Estimated by a model fitted to DFT

ferroelectric orthorhombic HfO2, Ti_Hf substitutional defect paired with a single Se atom replacing O at nearest-neighbour distance / ML-HSE06 / binding energy (positive if they attract) (Se_O(+4) + Ti_Hf(0) → Se_O–Ti_Hf(+4)) 1.41 eV